Estimates only: a machine-learned model predicted what each named method would give, and no value below is a calculation or measurement. Some random noise has been added.

Here the interfacial dopant segregation energy for N on a host lattice site at the junction of PtGe (MnP type) and Si (001) (remark: an idealized interface) is given by estimated r2SCAN as -2.1 eV.
Estimated HSE06 puts the binding energy (positive if they attract) (between neutral defects) for the nitrogen-boron pair (N(Te)–B(i)) in cadmium(II) telluride at about 4.58 eV.
With exchange and correlation described by estimated HSE06, the binding energy (positive if they attract) (between neutral defects) for the oxygen–nitrogen complex (O_i–N_Te) in zinc telluride is about 0.58 eV.
We consider an extra Hf atom between lattice sites at the interface that Si (110) forms with EuSi2 (remark: an idealized interface), for which the estimated r2SCAN segregation energy (dopant energy at the best interface site minus that inside the semiconductor) is -2.98 eV.
With the estimated HSE06 functional, the E_bind (energy cost of separating the pair) for neutral pair from neutral constituents for the Br–Na complex (BrSi–NaSi) in diamond cubic elemental silicon (Fd-3m) works out to 3.4 eV.
With the estimated HSE06 functional, the binding energy (neutral defects, isolated defects minus complex) for the carbon–iron complex (C_N–Fe_i) in wurtzite gallium nitride (#186) works out to 3.8 eV.
In this work, the work of separation (relaxed, with the impurity staying on whichever surface gives the lower energy) for an overlayer of Nb (110) on anti-CdI2-structured Ta2C (01-11) with Mn at 0.92 monolayer coverage at the buried interface (remark: this method has passed no lab check, and failed one on pairs that react) at the estimated r²SCAN+rVV10 level is 5.05 J/m^2.
The entry for one N atom in an interstitial position sitting between the RhSi film and the Ge (110) surface (remark: an idealized interface) records the estimated r2SCAN segregation energy (negative when the best interface site is more stable than a site inside the semiconductor) as -1.3 eV.
The pair binding energy (neutral pair from neutral constituents, isolated defects minus complex) for an In dopant on an Al site complexed with Ag in an interstitial position in theta-Al2O3, according to estimated HSE06, is 0.9 eV.
For the Pd_Ti-Vac_O complex in rutile TiO2, we find the estimated HSE06 E_b (neutral defects, positive = bound) to be about 3.3 eV.
Using estimated r2SCAN, we find that the interfacial segregation energy for interstitial Pt where CaAl2 meets Si (111) (remark: an idealized interface) is about -2.3 eV.
For the complex formed by interstitial Nb and S at a substitutional site in germanium, the pair binding energy (neutral defects, energy released on pairing) expected from estimated HSE06 is about 1.9 eV.
Within estimated r2SCAN, the dopant segregation energy for one Sb atom in place of a host Si atom at the a-La0.9Ga0.1O1.5/SiGe (001) interface (remark: an idealized interface; a learned potential made the glass) comes to -0.3 eV.
Turning to Pd_Hf–Ge_Hf in ZrHfO4 (#7, ordered mixed crystal), the estimated HSE06 association energy (energy cost of separating the pair) for neutral defects amounts to 0.7 eV.
